Machine-learning estimates, not calculations

P63/mmc Ti2InN(0001) on P63/mmc Sc2O2S(0001) by ML-predicted r²SCAN+rVV10 (remark: this method failed a lab check: work of separation) => work of separation 2.2 J m-2
tetragonal Zr₂Ni(211)/cubic MgAg(100) interface by ML-predicted r²SCAN+rVV10 => work of separation 2.6 J m-2
Pnma GdGaO3(001) on P-43m Cu3TaSe4(110) by ML-predicted r²SCAN+rVV10 => work of separation 1 J m-2
hexagonal AlB₂(0001)/orthorhombic SrZnO₂(001) interface by ML-predicted r²SCAN+rVV10 (remark: this method failed a lab check: work of separation) => work of separation 1.6 J m-2
orthorhombic ZrSi(010)/cubic LiAlSi(100) interface by ML-predicted r²SCAN+rVV10 (remark: this method failed a lab check: work of separation) => work of separation 2.2 J m-2
cubic ThN(100)/hexagonal YCu₅(0001) interface by ML-predicted r²SCAN+rVV10 => work of separation 2.3 J m-2
Fm-3m LuS(100) on I-42d CuInS2(110) by ML-predicted r²SCAN+rVV10 (remark: this method failed a lab check: work of separation) => work of separation 1.4 J m-2
cubic V₃Ge(100)/trigonal HfSe₂(0001) interface by ML-predicted r²SCAN+rVV10 (remark: this method failed a lab check: work of separation) => work of separation 1.4 J m-2
tetragonal MoO₂(100)/rhombohedral Sr₃V₂O₈(0001) interface by ML-predicted r²SCAN+rVV10 (remark: this method failed a lab check: work of separation) => work of separation 0.7 J m-2
hexagonal VP(101̄0)/tetragonal CdGeAs₂(101) interface by ML-predicted r²SCAN+rVV10 (remark: this method failed a lab check: work of separation) => work of separation 1 J m-2
cubic CoAl₂O₄(100)/monoclinic V₂Se₉(110) interface by ML-predicted r²SCAN+rVV10 => work of separation 1.1 J m-2
P-4m2 InGaSb2(100) [zincblende (110)] on I-42d AgInS2(101) by ML-predicted r²SCAN+rVV10 => work of separation 0.7 J m-2
tetragonal TaO₂(110)/cubic Ba₃SnO(100) interface by ML-predicted r²SCAN+rVV10 => work of separation 1.7 J m-2
tetragonal RuO₂(101)/tetragonal Nb₃B₂(111) interface by ML-predicted r²SCAN+rVV10 => work of separation 4.6 J m-2
TaN(112̄0) [P6̄2m]/tetragonal KrF₂(112) interface by ML-predicted r²SCAN+rVV10 (remark: this method failed a lab check: work of separation) => work of separation 1.5 J m-2
I41/a CaZnF4(001) on P213 RuGe(100) by ML-predicted r²SCAN+rVV10 => work of separation 0.6 J m-2
cubic K₂PtCl₆(111)/trigonal CaMg₂N₂(0001) interface by ML-predicted r²SCAN+rVV10 => work of separation 0.7 J m-2
hexagonal AuSn(101̄1)/cubic SrZrO₃(110) interface by ML-predicted r²SCAN+rVV10 (remark: this method failed a lab check: work of separation) => work of separation 0.9 J m-2
Pm-3m KMnF3(111) on P-3m1 MgBr2(0001) by ML-predicted r²SCAN+rVV10 => work of separation 0.2 J m-2
Pm-3n Nb3Sn(100) on Pm-3m ScRh3(100) by ML-predicted r²SCAN+rVV10 => work of separation 5.4 J m-2
Fm-3m YP(100) on P4/mmm BaNb4O6(001) by ML-predicted r²SCAN+rVV10 => work of separation 1.7 J m-2
cubic ScSb(100)/rhombohedral PtTe(0001) interface by ML-predicted r²SCAN+rVV10 => work of separation 0.5 J m-2
tetragonal In₂S₃(001)/hexagonal GaN(112̄0) interface by ML-predicted r²SCAN+rVV10 => work of separation 1.5 J m-2
hexagonal PtSn(101̄0)/tetragonal ZnSnP₂(101) interface by ML-predicted r²SCAN+rVV10 (remark: this method failed a lab check: work of separation) => work of separation 1.4 J m-2
cubic Cu₃VS₄(110)/monoclinic Cu₂GeSe₃(010) interface by ML-predicted r²SCAN+rVV10 => work of separation 0.7 J m-2
tetragonal NbAs(001)/rhombohedral Ga₂O₃(101̄1) interface by ML-predicted r²SCAN+rVV10 (remark: this method failed a lab check: work of separation) => work of separation 3.4 J m-2
monoclinic Pb₂O₃(100)/cubic InSb(110) interface by ML-predicted r²SCAN+rVV10 => work of separation 0.6 J m-2
rhombohedral LaCuO₃(101̄4)/tetragonal BaO₂(001) interface by ML-predicted r²SCAN+rVV10 (remark: this method failed a lab check: work of separation) => work of separation 0.8 J m-2
cubic FeNi₃(100)/hexagonal PdTe(101̄0) interface by ML-predicted r²SCAN+rVV10 => work of separation 2.3 J m-2
cubic Au(100)/hexagonal YCu₅(101̄0) interface by ML-predicted r²SCAN+rVV10 => work of separation 3.3 J m-2
Ce(001) on B-ended W2B(001) (CuAl2 structure) by ML-predicted r²SCAN+rVV10 (remark: this method has passed no lab check, and failed one on pairs that react) => work of separation 3.7 J m-2
trigonal NiTe₂(0001)/tetragonal Y₂BiO₂(101) interface by ML-predicted r²SCAN+rVV10 => work of separation 0.9 J m-2